Estimated by a model fitted to DFT

## ferroelectric orthorhombic hafnium dioxide, Mo–vacancy complex (Mo_Hf–V_O)
estimated DFT-HSE06 results
remark: shallow levels aren't counted
(0/1−) charge transition level above the VBM: 4.38 eV

## 3C-carborundum in F-43m, No. 216, H–K complex (H_i–K_i)
surrogate DFT-HSE06 results
remark: shallow levels aren't counted
(2+/0) charge transition level above the VBM: 1.27 eV